Machine-learning estimates for materials that may not exist.

Ba(110) in contact with SrO(001)
functional: ML-r²SCAN+rVV10
remark: this method failed a lab check
work of interfacial separation per unit area: 0.5 J m-2

La(111) in contact with YF3(010)
functional: ML-r²SCAN+rVV10
remark: this method failed a lab check
work of interfacial separation per unit area: 0.7 J m-2

Ni(111) on LaScO3(001) (orthorhombic perovskite structure)
functional: ML-r²SCAN+rVV10
remark: this method failed a lab check
work of interfacial separation per unit area: 1.6 J m-2

TiN(001) on Pd-ended PdCoO2(0001) (delafossite structure)
functional: ML-r²SCAN+rVV10
remark: this method failed a lab check
work of interfacial separation per unit area: 3.5 J m-2